compound, symmetry, functional, predicted band gap [eV]
BaSrHfHN3, P4/mbm, ML-HSE06, 2.11